Surrogate-model predictions for possibly hypothetical materials (not calculations):

We ran an ML model of a dielectric-dependent hybrid + spin-orbit coupling on the interface of NaTaO₃ with LaGa₀.₂₅Sc₀.₇₅O₃, (001) orientation, at the in-plane lattice constant of SrSnO₃ (remark: this method failed a lab check) and found that its valence band lineup (NaTaO₃ measured from LaGa₀.₂₅Sc₀.₇₅O₃) is 0.01 eV.
We ran an ML model of a dielectric-dependent hybrid + spin-orbit coupling on β-Al0.5In0.25Ga1.25O3/β-Al0.75In0.25GaO3 on β-Al0.25Ga1.75O3(010) (remark: this method failed a lab check) and found that its valence band lineup (β-Al₀.₅In₀.₂₅Ga₁.₂₅O₃ measured from β-Al₀.₇₅In₀.₂₅GaO₃) is 0.08 eV.
When the interface of LaLuO₃ with SrHfO₃, (001) orientation, at the in-plane lattice constant of PbZr₀.₅Hf₀.₅O₃ is calculated with an ML model of a dielectric-dependent hybrid + spin-orbit coupling (remark: this method failed a lab check), the valence band lineup (LaLuO₃ measured from SrHfO₃) is 0.83 eV.
When the interface of Sr₀.₅Pb₀.₅Hf₀.₂₅Ge₀.₇₅O₃ with YAl₀.₇₅In₀.₂₅O₃, (001) orientation, at the in-plane lattice constant of Sr₀.₅Pb₀.₅Hf₀.₂₅Ge₀.₇₅O₃ is calculated with an ML model of a dielectric-dependent hybrid + spin-orbit coupling (remark: this method failed a lab check), the valence band lineup (Sr₀.₅Pb₀.₅Hf₀.₂₅Ge₀.₇₅O₃ measured from YAl₀.₇₅In₀.₂₅O₃) is 0.91 eV.
When BaZrO3/CaSnO3 on SrZr0.75Sn0.25O3(001) is calculated with an ML model of a dielectric-dependent hybrid + spin-orbit coupling (remark: this method failed a lab check), the valence band lineup (BaZrO₃ measured from CaSnO₃) is 0.26 eV.
We ran an ML model of a dielectric-dependent hybrid + spin-orbit coupling on the interface of LaSc₀.₅In₀.₅O₃ with BaSnO₃, (001) orientation, at the in-plane lattice constant of PrScO₃ (remark: this method failed a lab check) and found that its valence band lineup (LaSc₀.₅In₀.₅O₃ measured from BaSnO₃) is 0.63 eV.
When PbZr0.5Ti0.5O3/SrZr0.5Sn0.5O3 on KNbO3(001) is calculated with an ML model of a dielectric-dependent hybrid + spin-orbit coupling (remark: this method failed a lab check), the valence band lineup (PbZr₀.₅Ti₀.₅O₃ measured from SrZr₀.₅Sn₀.₅O₃) is 1.59 eV.
We ran an ML model of a dielectric-dependent hybrid + spin-orbit coupling on the interface of SrTiO₃ with LaAl₀.₅Sc₀.₅O₃, (001) orientation, at the in-plane lattice constant of KTaO₃ (remark: this method failed a lab check) and found that its valence band lineup (SrTiO₃ measured from LaAl₀.₅Sc₀.₅O₃) is 0.34 eV.
When the interface of β-Al₀.₇₅In₀.₂₅GaO₃ with β-(Al₀.₇₅In₀.₂₅)₂O₃, (010) orientation, at the in-plane lattice constant of β-Lu₂O₃ is calculated with an ML model of a dielectric-dependent hybrid + spin-orbit coupling (remark: this method failed a lab check), the valence band lineup (β-Al₀.₇₅In₀.₂₅GaO₃ measured from β-Al₁.₅In₀.₅O₃) is 0.29 eV.
When the interface of KNbO₃ with LaAl₀.₂₅Lu₀.₇₅O₃, (001) orientation, at the in-plane lattice constant of GdScO₃ is calculated with an ML model of a dielectric-dependent hybrid + spin-orbit coupling (remark: this method failed a lab check), the valence band lineup (KNbO₃ measured from LaAl₀.₂₅Lu₀.₇₅O₃) is -0.45 eV.
When the interface of PbSnO₃ with Ba₀.₅Pb₀.₅Hf₀.₇₅Ti₀.₂₅O₃, (001) orientation, at the in-plane lattice constant of KTaO₃ is calculated with an ML model of a dielectric-dependent hybrid + spin-orbit coupling (remark: this method failed a lab check), the valence band lineup (PbSnO₃ measured from Ba₀.₅Pb₀.₅Hf₀.₇₅Ti₀.₂₅O₃) is -0.17 eV.
When PbHf0.75Ge0.25O3/LaScO3 on KNbO3(001) is calculated with an ML model of a dielectric-dependent hybrid + spin-orbit coupling (remark: this method failed a lab check), the valence band lineup (PbHf₀.₇₅Ge₀.₂₅O₃ measured from LaScO₃) is 0.70 eV.
When the interface of β-Al₀.₅In₀.₂₅Ga₁.₂₅O₃ with β-(Al₀.₂₅Ga₀.₇₅)₂O₃, (001) orientation, at the in-plane lattice constant of β-In₀.₂₅Ga₁.₇₅O₃ is calculated with an ML model of a dielectric-dependent hybrid + spin-orbit coupling (remark: this method failed a lab check), the valence band lineup (β-Al₀.₅In₀.₂₅Ga₁.₂₅O₃ measured from β-Al₀.₅Ga₁.₅O₃) is 0.02 eV.
We ran an ML model of a dielectric-dependent hybrid + spin-orbit coupling on the interface of CaZr₀.₂₅Sn₀.₇₅O₃ with KTaO₃, (001) orientation, at the in-plane lattice constant of SrSnO₃ (remark: this method failed a lab check) and found that its valence band lineup (CaZr₀.₂₅Sn₀.₇₅O₃ measured from KTaO₃) is -0.58 eV.
When the interface of La₀.₅Bi₀.₅ScO₃ with CaSnO₃, (001) orientation, at the in-plane lattice constant of SrSnO₃ is calculated with an ML model of a dielectric-dependent hybrid + spin-orbit coupling (remark: this method failed a lab check), the valence band lineup (La₀.₅Bi₀.₅ScO₃ measured from CaSnO₃) is 1.46 eV.
We ran an ML model of a dielectric-dependent hybrid + spin-orbit coupling on the interface of PbTiO₃ with KNbO₃, (001) orientation, at the in-plane lattice constant of LaInO₃ (remark: this method failed a lab check) and found that its valence band lineup (PbTiO₃ measured from KNbO₃) is 0.72 eV.